Neural-network predictions for materials that may not exist:

With an ML model of a dielectric-dependent hybrid + SOC, we obtain for the SrSnO3–CaSnO3 heterointerface, (001) orientation, at the in-plane lattice constant of SrZr0.25Sn0.75O3 (remark: this method failed a lab check) a CBO (CaSnO3 relative to SrSnO3) of 0.21 eV.

Calculations on BaK4Se10V (P6_3) with ML-r²SCAN yield a static dielectric constant of 9.1.

With ML-r2SCAN with HSE06 band edges, we obtain for Mo2N deposited on GaN (000-1) (remark: this method failed a lab check) an n-SBH of 1.37 eV.

With ML-r²SCAN, we obtain for amorphous Ge40Se53S7 (remark: a learned potential made the glass) a static dielectric constant of 12.2.

Calculations on the KMgF3 (100)/MgV2O6 (10-1) interface with ML-r2SCAN+rVV10 (remark: this method failed a lab check) yield an interfacial work of separation of 0.71 J/m².

Calculations on amorphous W35Ni30P24B11 with ML-r²SCAN (remark: a learned potential made the glass) yield a ΔE_f of -0.11 eV/atom.

Calculations on amorphous Te51Ge25As19Se5 with an ML model of a learned potential yield a volumetric mass density of 5.11 g/cm^3.

Calculations on Ga2O7Sb2Zn (R32) with ML-HSE06 yield an estimated E_g of 4.33 eV.